Approximate values: calculated results with some random noise added.

This section concerns a-Ti0.50Si0.50/Si interface model 1 with As_Si in plane 2 (site 1, 4 Si in the first shell), whose change in electron Schottky barrier height in approximate r2SCAN (VASP, relaxed, k points: 4) is -0.10 eV.
We report the approximate HSE06 (VASP, on a learned potential's structure, coarse mesh) segregation energy normalized by the number of defects for a Σ11(113) molybdenum grain boundary containing an interstitial carbon impurity at site 2 as -2.08 eV.
Next is Ar_i migration in hexagonal La2O3 (neutral charge state), where approximate DFT-r2SCAN puts the upper bound to the energy barrier for migration in three dimensions at about 2.62 eV.
Turning to the H-H pair (H_i–H_i) in bixbyite In2O3 (Ia-3), the approximate DFT-HSE06 binding energy E_b (neutral defects, isolated defects minus complex) amounts to about -0.04 eV.
As for a Σ = 11 (113) grain boundary in iridium modeled in a 2-fold cell with an interstitial nitrogen impurity at site 1, the segregation energy normalized by the number of defects with approximate LDA (Quantum ESPRESSO, on a learned potential's structure) comes out at 0.52 eV.
